Surrogate-model predictions

Within ML-estimated r2SCAN+rVV10, a rhombohedral Y2C(10-14)/cubic ThN(100) stack is found to have a work per unit area to separate the interface into two free surfaces of 2.5 J/m^2.
Within ML-estimated r2SCAN+rVV10, a tetragonal Mo5Si3(110)/cubic Mo3Ga(110) stack is found to have a work per unit area to separate the interface into two free surfaces of 5.2 J/m^2.